Machine-learning estimates, not calculations

With estimated r2SCAN+rVV10, we obtain for LaRh(001) grown on Ti3AlC(111) a work of separation of 2.93 J/m^2.
Calculations on Cmcm ScGe(001) on P4/nmm LaCuOSe(101) with estimated r2SCAN+rVV10 (remark: this method failed a lab check: work of separation) yield a work of separation of 1.75 J/m^2.